Q: What does an ML model of a dielectric-dependent hybrid + spin-orbit coupling give for the β-Al₀.₂₅In₀.₂₅Ga₁.₅O₃/β-(AlₓGa₁₋ₓ)₂O₃ (x = 0.75) heterojunction, pseudomorphic on β-Ga₂O₃(−201) (remark: this method failed a lab check)?
A: The barrier height for electrons going from β-Al₀.₂₅In₀.₂₅Ga₁.₅O₃ to β-Al₁.₅Ga₀.₅O₃ is 1.08 eV.

Q: What does an ML model of a dielectric-dependent hybrid + spin-orbit coupling give for Y0.5Bi0.5ScO3/K0.5Na0.5SbO3 on BaSn0.5Ti0.5O3(001) (remark: this method failed a lab check)?
A: The barrier height for electrons going from Y₀.₅Bi₀.₅ScO₃ to K₀.₅Na₀.₅SbO₃ is -3.33 eV.

Q: What does an ML model of a dielectric-dependent hybrid + spin-orbit coupling give for the SrHfₓSn₁₋ₓO₃ (x = 0.25)/NaSbO₃ heterojunction, pseudomorphic on LaAlO₃(001) (remark: this method failed a lab check)?
A: The barrier height for electrons going from SrHf₀.₂₅Sn₀.₇₅O₃ to NaSbO₃ is -2.26 eV.

Task: estimate the ML model of a dielectric-dependent hybrid + spin-orbit coupling result for NaSbO3/CaSnO3 on LaAl0.75Sc0.25O3(001) (remark: this method failed a lab check).
Answer: barrier height for electrons going from NaSbO₃ to CaSnO₃ 1.76 eV

Task: estimate the ML model of a dielectric-dependent hybrid + spin-orbit coupling result for PbHfO3/SrSnO3 on K0.5Ag0.5NbO3(001) (remark: this method failed a lab check).
Answer: barrier height for electrons going from PbHfO₃ to SrSnO₃ -0.04 eV

Q: What does an ML model of a dielectric-dependent hybrid + spin-orbit coupling give for the β-Al₁.₂₅In₀.₅Ga₀.₂₅O₃/β-AlₓIn₁₋ₓGaO₃ (x = 0.75) heterojunction, pseudomorphic on β-Al₀.₅Ga₁.₅O₃(001) (remark: this method failed a lab check)?
A: The barrier height for electrons going from β-Al₁.₂₅In₀.₅Ga₀.₂₅O₃ to β-Al₀.₇₅In₀.₂₅GaO₃ is 0.03 eV.

Task: estimate the ML model of a dielectric-dependent hybrid + spin-orbit coupling result for the LaInO₃/KNbO₃ heterojunction, pseudomorphic on PbSnO₃(001) (remark: this method failed a lab check).
Answer: barrier height for electrons going from LaInO₃ to KNbO₃ -2.01 eV

Task: estimate the ML model of a dielectric-dependent hybrid + spin-orbit coupling result for the β-(AlₓGa₁₋ₓ)₂O₃ (x = 0.75)/β-Ga₂O₃ heterojunction, pseudomorphic on β-Al₁.₅In₀.₂₅Ga₀.₂₅O₃(001) (remark: this method failed a lab check).
Answer: barrier height for electrons going from β-Al₁.₅Ga₀.₅O₃ to β-Ga₂O₃ -1.35 eV

Q: What does an ML model of a dielectric-dependent hybrid + spin-orbit coupling give for the PbZrO₃/Ba₀.₅Ca₀.₅Sn₀.₂₅Ge₀.₇₅O₃ heterojunction, pseudomorphic on BaHf₀.₂₅Ti₀.₇₅O₃(001) (remark: this method failed a lab check)?
A: The barrier height for electrons going from PbZrO₃ to Ba₀.₅Ca₀.₅Sn₀.₂₅Ge₀.₇₅O₃ is -1.94 eV.

Q: What does an ML model of a dielectric-dependent hybrid + spin-orbit coupling give for the β-Al₁.₂₅In₀.₂₅Ga₀.₅O₃/β-(AlₓIn₁₋ₓ)₂O₃ (x = 0.75) heterojunction, pseudomorphic on β-Ga₂O₃(010) (remark: this method failed a lab check)?
A: The barrier height for electrons going from β-Al₁.₂₅In₀.₂₅Ga₀.₅O₃ to β-Al₁.₅In₀.₅O₃ is 0.06 eV.

Task: estimate the ML model of a dielectric-dependent hybrid + spin-orbit coupling result for Y0.5Bi0.5ScO3/CaZrO3 on K0.5Ag0.5NbO3(001) (remark: this method failed a lab check).
Answer: barrier height for electrons going from Y₀.₅Bi₀.₅ScO₃ to CaZrO₃ 0.62 eV

Task: estimate the ML model of a dielectric-dependent hybrid + spin-orbit coupling result for the Ba₀.₅Pb₀.₅Hf₀.₅Sn₀.₅O₃/PbTiO₃ heterojunction, pseudomorphic on AgTaO₃(001) (remark: this method failed a lab check).
Answer: barrier height for electrons going from Ba₀.₅Pb₀.₅Hf₀.₅Sn₀.₅O₃ to PbTiO₃ -1.20 eV

Task: estimate the ML model of a dielectric-dependent hybrid + spin-orbit coupling result for the β-(AlₓIn₁₋ₓ)₂O₃ (x = 0.75)/β-Al₀.₂₅In₀.₂₅Ga₁.₅O₃ heterojunction, pseudomorphic on β-Al₀.₅In₀.₂₅Ga₁.₂₅O₃(−201) (remark: this method failed a lab check).
Answer: barrier height for electrons going from β-Al₁.₅In₀.₅O₃ to β-Al₀.₂₅In₀.₂₅Ga₁.₅O₃ -0.89 eV

Task: estimate the ML model of a dielectric-dependent hybrid + spin-orbit coupling result for the LaAlₓLu₁₋ₓO₃ (x = 0.5)/BiScₓLu₁₋ₓO₃ (x = 0.25) heterojunction, pseudomorphic on K₀.₅Na₀.₅Ta₀.₂₅Nb₀.₇₅O₃(001) (remark: this method failed a lab check).
Answer: barrier height for electrons going from LaAl₀.₅Lu₀.₅O₃ to BiSc₀.₂₅Lu₀.₇₅O₃ -2.18 eV

Q: What does an ML model of a dielectric-dependent hybrid + spin-orbit coupling give for PbTiO3/LaGaO3 on NdScO3(001) (remark: this method failed a lab check)?
A: The barrier height for electrons going from PbTiO₃ to LaGaO₃ is 1.99 eV.

Q: What does an ML model of a dielectric-dependent hybrid + spin-orbit coupling give for the β-Al₁.₅In₀.₂₅Ga₀.₂₅O₃/β-Al₀.₇₅In₀.₅Ga₀.₇₅O₃ heterojunction, pseudomorphic on β-AlIn₀.₂₅Ga₀.₇₅O₃(−201) (remark: this method failed a lab check)?
A: The barrier height for electrons going from β-Al₁.₅In₀.₂₅Ga₀.₂₅O₃ to β-Al₀.₇₅In₀.₅Ga₀.₇₅O₃ is -0.80 eV.